Rough figures, taken from calculations and perturbed at random

{"compound": "Hf0.5Zr0.5O2 in hafnia's polar orthorhombic form, with Hf and Zr in alternate (001) planes", "system": "complex of N on the O site and Si at a Hf site", "method": "approximate HSE06", "binding energy (positive if they attract) (N_O(-1) + Si_Hf(0) → N_O–Si_Hf(-1)) [eV]": 0.74}
{"compound": "o-HfO2", "space_group": "Pca21", "system": "La on Hf's site next to N on O's site", "method": "approximate HSE06", "binding energy (positive if they attract) (Fermi level at mid-gap) [eV]": -0.85}
{"compound": "wurtzite GaN", "system": "P substituting for N as a nearest neighbour of substitutional Mg on the Ga site", "method": "approximate HSE06", "remark": "Mg_Ga–P_N can rearrange into a lower defect", "binding energy with the Fermi level at mid-gap [eV]": 0}
{"compound": "rutile GeO2", "space_group": "P42/mnm", "system": "substitutional As on the Ge sublattice paired with a N atom occupying an O site", "method": "approximate HSE06", "energy gain upon As_Ge(+1) + N_O(-1) → As_Ge–N_O(0) [eV]": 0.95}
{"compound": "wurtzite AlN", "system": "N vacancy paired with Zn substituting for Al at nearest-neighbour distance", "method": "approximate HSE06", "CBM-referenced depth of ε(+1/0) [eV]": 4.55}
{"compound": "β-Ga2O3", "system": "nearest-neighbour pair of N substituting for O and Ca at a site normally held by Ga", "method": "approximate HSE06", "binding energy of the pair in charge state +3 [eV]": 1.17}
{"compound": "θ-Al2O3", "system": "nearest-neighbour configuration of the Hf_Al substitutional defect and the H_i defect", "method": "approximate HSE06", "binding energy (positive if they attract) (between neutral defects) [eV]": 3.73}
{"compound": "beta-Si3N4", "space_group": "P63/m", "system": "Hf on Si's site next to P on Si's site", "method": "approximate HSE06", "position of the +1/-1 level above the VBM [eV]": 3.74}
{"compound": "fluorite-type CoSi2", "system": "Ta(Co) diffusing via V(Co)", "method": "approximate r2SCAN", "rate-limiting migration barrier (in all three dimensions) [eV]": 2.72}
{"compound": "In2O3", "system": "Si on interstitial sites in charge state +4, bixbyite", "method": "approximate r2SCAN", "energy barrier for diffusion (excluding formation) (in all three dimensions) [eV]": 2.3}
{"compound": "BN", "space_group": "F-43m", "system": "O on the N sublattice in the first coordination shell of substitutional C on the B site", "method": "approximate HSE06", "complex binding energy for total charge 0 [eV]": 2.6}
{"compound": "sinoite (Si2N2O)", "system": "C occupying one N site immediately neighbouring one Al atom in place of a host Si atom", "method": "approximate HSE06", "transition level above valence band (0/-1) [eV]": 1.3}
{"compound": "cuprite Cu2O", "system": "chlorine substituting for oxygen next to substitutional zinc on the copper sublattice", "method": "approximate HSE06", "remark": "Cl_O–Zn_Cu(+2) is lower with its parts further apart", "+2/+1 thermodynamic level below the CBM [eV]": 1.39}
{"compound": "zinc-blende GaAs", "system": "Si on the As sublattice and the Si-on-As substitution on neighbouring sites", "method": "approximate HSE06", "complex binding energy with E_F at mid-gap [eV]": -0.59}
{"compound": "C", "space_group": "Fd-3m", "system": "1NN complex of one As atom in place of a host C atom with one C atom in an interstitial position", "method": "approximate HSE06", "pair binding energy (As_C(+1) + C_i(-1) → As_C–C_i(0)) [eV]": 4.03}
{"compound": "α-SnO", "space_group": "P4/nmm", "system": "O vacancy", "method": "approximate HSE06", "ε(+2/0) referenced to the valence band edge [eV]": -0.61}